Machine-learning estimates, not calculations

[ML-r2SCAN+rVV10] Fm-3m Cu (111) grown on Pmmn Cu3Ge (001): interfacial work of separation = 3 J m-2